crystal & space group & theory & remark & result \\
\hline
cubic YAg (100)/cubic TiRu (110), coincidence cell 2 & - & ML-r2SCAN+rVV10 & this method failed a lab check & ideal work of separation 3.22 J m⁻² \\
Lu3NiCu5 & P-62m & ML-r²SCAN & - & bulk modulus B 103 GPa \\